Approximate values from a learned model for possibly hypothetical materials (not first-principles results)

| Compound | Symmetry | Case | Functional | VBM depth below vacuum [eV] |
|---|---|---|---|---|
| Sn2GePbSe3S3 | P2_1/c | (110) face, from the bulk band edges | ML-r²SCAN+rVV10 | 5.4 |